Machine-learning estimates, not calculations

- Si [Fd-3m], W migration by the interstitial mechanism, diamond-cubic, charge 0: ML-estimated r2SCAN activation energy for migration 2.12 eV
- HfO2 [Pca21], interstitial Co in the +2 charge state, polar orthorhombic: ML-estimated HSE06 activation energy for migration 2.76 eV